formula, space group, functional, formation energy [eV atom⁻¹]
NbCoGe3, Cmmm, ML-DFT-r2SCAN, -0.13